These calculated values have been blurred a little, so none is exact

alpha-GaN, gallium vacancy next to interstitial hydrogen / approximate HSE06 / energy gain upon v_Ga(0) + H_i(+1) → v_Ga–H_i(+1): 2.74 eV
zinc-blende InP, P_In-P_In pair / approximate HSE06 / binding energy of the complex formed via P_In(0) + P_In(0) → P_In–P_In(0): 1.28 eV